Machine-learning estimates for possibly hypothetical materials (not calculations).

ML-r2SCAN meta-GGA predicts that trigonal yttrium nickel arsenide YNi₃As₂ (space group P3̄m1) has an imaginary part of the interband dielectric function at 0.75 eV of 35.7.

ML-r2SCAN meta-GGA predicts that hexagonal MgNi₂Sn₃Au₁₁ intermetallic (space group P6̄2m) has an imaginary part of the interband dielectric function at 0.75 eV of 75.

ML-r2SCAN meta-GGA gives monoclinic Lu₂NiAg intermetallic (space group P2₁/m) an imaginary part of the interband dielectric function at 0.75 eV of 49.3.

ML-r2SCAN meta-GGA predicts that hexagonal zirconium magnesium antimonide Zr₆MgSb₂ (space group P6̄2m) has an imaginary part of the interband dielectric function at 0.75 eV of 34.9.

ML-r2SCAN meta-GGA gives triclinic calcium palladium aluminum silicide Ca₂PdAl₆Si₄ (space group P1) an imaginary part of the interband dielectric function at 0.75 eV of 20.7.

ML-r2SCAN meta-GGA gives monoclinic Y₄Pd₂Au₅ intermetallic (space group P2/m) an imaginary part of the interband dielectric function at 0.75 eV of 48.2.

ML-r2SCAN meta-GGA predicts that tetragonal Pt₁₁NiGaAl₂Sc₂ (space group P4/mmm) has an imaginary part of the interband dielectric function at 0.75 eV of 38.3.

ML-r2SCAN meta-GGA predicts that monoclinic Pt₈Si₂P (space group C2/m) has an imaginary part of the interband dielectric function at 0.75 eV of 41.2.

ML-r2SCAN meta-GGA predicts that orthorhombic scandium platinum telluride Sc₆Pt₅Te (space group Immm) has an imaginary part of the interband dielectric function at 0.75 eV of 46.1.

ML-r2SCAN meta-GGA predicts that orthorhombic nickel palladium germanide NiPdGe₂ (space group Pmc2₁) has an imaginary part of the interband dielectric function at 0.75 eV of 37.3.

ML-r2SCAN meta-GGA predicts that hexagonal Zr₅Hf₅Ge₃Sb₃ (space group P6̄2m) has an imaginary part of the interband dielectric function at 0.75 eV of 34.3.

ML-r²SCAN+rVV10 predicts that trigonal W₂CTe₂ (space group P3̄m1) has an imaginary part of the interband dielectric function at 0.75 eV of 22.2.

ML-r2SCAN meta-GGA predicts that tetragonal Ca₆Ge₅N₆ (space group I4/mcm) has an imaginary part of the interband dielectric function at 0.75 eV of 4.91.

ML-r2SCAN meta-GGA predicts that Sn2Ga (space group Cm) has an imaginary part of the interband dielectric function at 0.75 eV of 66.

ML-r2SCAN meta-GGA gives tetragonal Rh₃Sr₂BGe₄ (space group P4̄m2) an imaginary part of the interband dielectric function at 0.75 eV of 49.8.

ML-r2SCAN meta-GGA gives monoclinic Si₆MnSb (space group C2/m) an imaginary part of the interband dielectric function at 0.75 eV of 14.0.